* magnesium vanadium tin oxide Mg$_{3}$V$_{4}$Sn$_{3}$O$_{19}$ (space group Cmce, no. 64): ML-r2SCAN shifted to the HSE06 gap efficiency of an ideal solar cell 0.5 μm thick by direct absorption 0.0 %
* MoAs$_{5}$O$_{15}$ (space group P2$_{1}$/m, no. 11): ML-r2SCAN+U+rVV10 shifted to the HSE06 gap efficiency of an ideal solar cell 0.5 μm thick by direct absorption 10.5 %
* LiMnAsS$_{3}$ (space group Pnma, no. 62): ML-r2SCAN shifted to the HSE06 gap + spin-orbit coupling efficiency of an ideal solar cell 0.5 μm thick by direct absorption 18.7 %
* TlPAuSe$_{3}$ (space group C2/m, no. 12): ML-r2SCAN+rVV10 shifted to the HSE06 gap efficiency of an ideal solar cell 0.5 μm thick by direct absorption 17.3 %
* Sr$_{2}$Ca$_{2}$BiSbO (space group I4mm, no. 107): ML-r2SCAN+rVV10 shifted to the HSE06 gap efficiency of an ideal solar cell 0.5 μm thick by direct absorption 28.4 %
* actinium magnesium hafnium sulfide Ac$_{2}$MgHfS$_{6}$ (space group P2$_{1}$/c, no. 14): ML-r2SCAN+rVV10 shifted to the HSE06 gap efficiency of an ideal solar cell 0.5 μm thick by direct absorption 2.7 %
* CaCd$_{2}$(AsO$_{4}$)$_{2}$ (space group R$\bar{3}$m, no. 166): ML-r2SCAN shifted to the HSE06 gap efficiency of an ideal solar cell 0.5 μm thick by direct absorption 0.0 %
* Ag3Th(PO4)(P2O7) (space group P2/m): ML-r2SCAN shifted to the HSE06 gap efficiency of an ideal solar cell 0.5 μm thick by direct absorption 0.0 %
* francium plutonium sulfide Fr$_{6}$PuS$_{6}$ (space group R$\bar{3}$, no. 148): ML-r2SCAN shifted to the HSE06 gap efficiency of an ideal solar cell 0.5 μm thick by direct absorption 22.4 %
* magnesium indium selenide MgIn$_{2}$Se$_{4}$ (space group P$\bar{1}$, no. 2): ML-r2SCAN+rVV10 shifted to the HSE06 gap efficiency of an ideal solar cell 0.5 μm thick by direct absorption 19.5 %
* Ce$_{2}$Te$_{4}$O$_{11}$Br$_{2}$ (space group P2/m, no. 10): ML-r2SCAN shifted to the HSE06 gap efficiency of an ideal solar cell 0.5 μm thick by direct absorption 13.6 %
* H$_{13}$C$_{15}$SClO$_{3}$ (space group I$\bar{4}$2d, no. 122): ML-r2SCAN+rVV10 shifted to the HSE06 gap efficiency of an ideal solar cell 0.5 μm thick by direct absorption 0.0 %
* Y3ZnMoSeO5F5 (space group C222): ML-r2SCAN+rVV10 shifted to the HSE06 gap efficiency of an ideal solar cell 0.5 μm thick by direct absorption 8.8 %
* C2H6F3NOSi (space group P-1): ML-r2SCAN+rVV10 shifted to the HSE06 gap efficiency of an ideal solar cell 0.5 μm thick by direct absorption 0.0 %
* CaZnPtF6 (space group P-31c): ML-r2SCAN+U shifted to the HSE06 gap efficiency of an ideal solar cell 0.5 μm thick by direct absorption 0.0 %
* Sr4Sb2O9 (space group P63/mmc): ML-r2SCAN shifted to the HSE06 gap efficiency of an ideal solar cell 0.5 μm thick by direct absorption 0.0 %
* KLaHgS3 (space group Fddd): ML-r2SCAN+rVV10 shifted to the HSE06 gap efficiency of an ideal solar cell 0.5 μm thick by direct absorption 6.2 %
* Li$_{2}$BaSiS$_{4}$ (space group Pm, no. 6): ML-r2SCAN shifted to the HSE06 gap efficiency of an ideal solar cell 0.5 μm thick by direct absorption 0.0 %
* YCaSbO (space group Pnma): ML-r2SCAN shifted to the HSE06 gap efficiency of an ideal solar cell 0.5 μm thick by direct absorption 18.7 %
* LiNi$_{2}$As$_{3}$O$_{10}$ (space group P2$_{1}$/m, no. 11): ML-r2SCAN+U shifted to the HSE06 gap efficiency of an ideal solar cell 0.5 μm thick by direct absorption 0.1 %
* silver strontium tin chloride Ag$_{2}$SrSnCl$_{6}$ (space group R$\bar{3}$, no. 148): ML-r2SCAN+U+rVV10 shifted to the HSE06 gap efficiency of an ideal solar cell 0.5 μm thick by direct absorption 0.0 %
* Zn3Cu3P4O16 (space group P21/c): ML-r2SCAN shifted to the HSE06 gap efficiency of an ideal solar cell 0.5 μm thick by direct absorption 0.2 %
* MgB12C2 (space group Imma): ML-r2SCAN shifted to the HSE06 gap + spin-orbit coupling efficiency of an ideal solar cell 0.5 μm thick by direct absorption 3.3 %
* potassium iron tungsten oxide KFeW$_{2}$O$_{8}$ (space group C2/c, no. 15): ML-r2SCAN+U shifted to the HSE06 gap efficiency of an ideal solar cell 0.5 μm thick by direct absorption 0.0 %
* C$_{15}$H$_{19}$NO$_{3}$S (space group P$\bar{1}$, no. 2): ML-r2SCAN+rVV10 shifted to the HSE06 gap efficiency of an ideal solar cell 0.5 μm thick by direct absorption 0.0 %
* strontium tin selenide Sr$_{3}$Sn$_{2}$Se$_{5}$ (space group P$\bar{1}$, no. 2): ML-r2SCAN+rVV10 shifted to the HSE06 gap efficiency of an ideal solar cell 0.5 μm thick by direct absorption 27.7 %
* francium titanium telluride Fr$_{2}$TiTe$_{3}$ (space group Cmcm, no. 63): ML-r2SCAN+rVV10 shifted to the HSE06 gap efficiency of an ideal solar cell 0.5 μm thick by direct absorption 30.9 %
* CsRbHSI (space group P2$_{1}$/m, no. 11): ML-r2SCAN+rVV10 shifted to the HSE06 gap efficiency of an ideal solar cell 0.5 μm thick by direct absorption 0.0 %
* K$_{4}$Be$_{2}$SiGe (space group Amm2, no. 38): ML-r2SCAN shifted to the HSE06 gap efficiency of an ideal solar cell 0.5 μm thick by direct absorption 19.7 %
* Cs3YU2O9 (space group P-3m1): ML-r2SCAN shifted to the HSE06 gap + spin-orbit coupling efficiency of an ideal solar cell 0.5 μm thick by direct absorption 0.9 %
* palladium iron fluoride PdFeF$_{6}$ (space group R$\bar{3}$, no. 148): ML-r2SCAN+U shifted to the HSE06 gap efficiency of an ideal solar cell 0.5 μm thick by direct absorption 8.0 %
* Li2Sr2Ga(PO4)3 (space group P21/c): ML-r2SCAN shifted to the HSE06 gap efficiency of an ideal solar cell 0.5 μm thick by direct absorption 0.0 %